A fitted model's guesses for known or invented materials

Calculations on ordered Cs1.5K0.5SeO3 (P-3m1) with ML-r²SCAN yield a formation energy with spin-orbit coupling of -1.6 eV/atom.
With ML-r²SCAN, we obtain for La7YHf8Zr8Si16 (Pmmn) a reflectance (550 nm) of 47 %.
Calculations on As on S's site in Ag2InGaS4 (I-4) (in the growth that favours it most) with ML-r2SCAN with HSE06 band edges (remark: further charges may be stable) yield a formation energy with Fermi level at valence band top (charge -1) of 2.3 eV.
With ML-r2SCAN+rVV10, we obtain for Ag2HgI6Na2 (C2/m) a cohesive energy of 2.3 eV/atom.
With ML-r²SCAN, we obtain for As4CuHf2 (P-4m2) an interband ε2 (2 eV) of 19.
With ML-HSE06+SOC, we obtain for InAs0.9375Sb0.0625/In0.0625Al0.9375Sb on GaSb(001) a predicted second layer's gap of 1.4 eV.
Calculations on Ag6TaNbSe8 (P-4m2) with ML-r2SCAN+rVV10 yield a Debye temperature of 145 K.
Calculations on amorphous Zr71Y22Al7 oxynitride with 36% N with ML-r2SCAN+rVV10 (remark: a learned potential made the glass) yield a mean bond length of 2.18 Å.
Calculations on MnPdS4 (P2/m) (at 300 K) with ML-r²SCAN yield a median lifetime (heat carriers) of 24 ps.
Calculations on Zr2Si3Sn4Se18 (Cc) with ML-r2SCAN+rVV10 yield a magnetic moment of 0.00 μB/atom.
Calculations on Tb5Se6 (C2/m) with ML-r2SCAN+rVV10 yield a plasmonic quality −ε1/ε2 at 633 nm of 0.2.
With ML-r2SCAN+U and HSE06, we obtain for AsCrGaO6 (P4_2nm) a strongest infrared line's intensity of 3079 km/mol.
Calculations on Fe3Ge4Hf3Sb4W5 (Immm) with ML-r²SCAN yield a magnetic moment of 0.00 μB/atom.
Calculations on Cs3F7Ni2 (I4/mmm) with ML-r²SCAN yield an electron mass (along c) of 15 m_e.
With ML-r²SCAN, we obtain for PdCu4Ag5 (P4/mmm) a mean interband ε2 from 800 to 2500 nm of 15.
Calculations on K6OTe2 (P-3m1) (at 300 K) with ML-r2SCAN+rVV10 yield a median lifetime (heat carriers) of 5 ps.